Machine-learning estimates, not calculations

Within estimated HSE06, the Na_Al–Lu_Al complex in θ-Al2O3 (remark: shallow levels aren't counted) is found to have a transition level above valence band (+1/0) of 0.46 eV.
Within ML-predicted HSE06, the Sc_Hf–Be_Hf complex in monoclinic HfO2 in No. 14 (remark: shallow levels aren't counted) is found to have a transition level above valence band (+1/0) of 0.64 eV.